Estimates for ideal, clean interfaces

Pmmm KAuO2(010) on Pm-3m Mg3NF3(100) was studied in ML-estimated r2SCAN+rVV10, where its work per unit area to separate the interface into two free surfaces equals 0.38 J/m^2.
the Pt(001)/anti-CdI2-structured Nb$_2$C(01−12) interface was studied in ML-estimated r2SCAN+rVV10 (remark: this method has passed no lab check, and failed one on pairs that react), where its reversible work per unit area to separate the interface into two free surfaces equals 4.96 J/m^2.
Ga(010) on Si-ended W5Si3(110) (W5Si3 structure) was studied in ML-estimated r2SCAN+rVV10 (remark: this method has passed no lab check, and failed one on pairs that react), where its reversible work per unit area to separate the interface into two free surfaces equals 2.02 J/m^2.
P6$_3$/mmc InGaO$_3$(11-20) covered by I-42d AgGaS$_2$(101) was studied in ML-estimated r2SCAN+rVV10, where its work per unit area to separate the interface into two free surfaces equals 1.01 J/m^2.
P-6m2 WC(10-10) on P63/mmc Pt2B(0001) was studied in ML-estimated r2SCAN+rVV10, where its work per unit area to separate the interface into two free surfaces equals 3.91 J/m^2.
Within ML-estimated r2SCAN+rVV10, P6$_3$/mmc Tm(10-11) covered by I4/mmm Pt$_2$Si(100) is found to have a work per unit area to separate the interface into two free surfaces of 4.26 J/m^2.
Within ML-estimated r2SCAN+rVV10, Fm-3m Pb(100) on P4/mbm Nb3B2(111) is found to have a work per unit area to separate the interface into two free surfaces of 2.34 J/m^2.
Within ML-estimated r2SCAN+rVV10, Fd-3m MgCu$_2$(111) covered by Fm-3m Au(100) is found to have a work per unit area to separate the interface into two free surfaces of 3.02 J/m^2.
Within ML-estimated r2SCAN+rVV10, I4/mcm CuAl$_2$(110) covered by P6/mmm LaGa$_2$(0001) is found to have a work per unit area to separate the interface into two free surfaces of 2.31 J/m^2.
Within ML-estimated r2SCAN+rVV10, P4/nmm CuMnAs(100) covered by Pm-3m Fe$_4$N(100) is found to have a work per unit area to separate the interface into two free surfaces of 3.34 J/m^2.
Fddd Ag$_2$SeO$_4$(001) covered by Fm-3m Rh$_2$P(111) was studied in ML-estimated r2SCAN+rVV10 (remark: this method failed a lab check: work of separation), where its work per unit area to separate the interface into two free surfaces equals 1.27 J/m^2.
Within ML-estimated r2SCAN+rVV10, C2/m TaSb$_2$(001) covered by P6/mmm ThNi$_2$(0001) is found to have a work per unit area to separate the interface into two free surfaces of 3.82 J/m^2.
Pca2$_1$ PtGeSe(010) covered by Pm-3m YbIn(100) was studied in ML-estimated r2SCAN+rVV10 (remark: this method failed a lab check: work of separation), where its work per unit area to separate the interface into two free surfaces equals 2.13 J/m^2.
I4/mmm Ba$_2$ZrO$_4$(001) covered by I4/mmm WSi$_2$(101) was studied in ML-estimated r2SCAN+rVV10 (remark: this method failed a lab check: work of separation), where its work per unit area to separate the interface into two free surfaces equals 1.38 J/m^2.
Within ML-estimated r2SCAN+rVV10, I4$_1$/a CaZnF$_4$(112) covered by P6$_3$/mmc Tc(0001) (remark: this method failed a lab check: work of separation) is found to have a work per unit area to separate the interface into two free surfaces of 1.04 J/m^2.
P41212 Ti5Si4(001) on P42/mnm FeF2(001) was studied in ML-estimated r2SCAN+rVV10 (remark: this method failed a lab check: work of separation), where its work per unit area to separate the interface into two free surfaces equals 2.51 J/m^2.